Machine-learning estimates, not calculations

## MoP₂(010) with a monoclinic MoO₂(101̄) overlayer
ML-predicted r2SCAN+rVV10 results
work of separation: 1.7 J m⁻²

## perovskite CaSnO₃(001) with a GaP(110) overlayer
ML-predicted r2SCAN+rVV10 results
work of separation: 1.4 J m⁻²

## Ag(100) with a PdAs₂(110) overlayer
ML-predicted r2SCAN+rVV10 results
work of separation: 1.6 J m⁻²

## TiRe(110) with a Sc₃InN(100) overlayer
ML-predicted r2SCAN+rVV10 results
work of separation: 3.6 J m⁻²

## ZrB₂(101̄1) with a Pt(111) overlayer
ML-predicted r2SCAN+rVV10 results
work of separation: 4.5 J m⁻²

## Co₂MnSi(111) with a TiAl₃(112) overlayer
ML-predicted r2SCAN+rVV10 results
work of separation: 4 J m⁻²

## PbI₂(0001) with a Fe(111) overlayer
ML-predicted r2SCAN+rVV10 results
remark: this method failed a lab check: work of separation
work of separation: 0.9 J m⁻²

## MgBr₂(0001) with a CdTe(100) overlayer
ML-predicted r2SCAN+rVV10 results
work of separation: 0.2 J m⁻²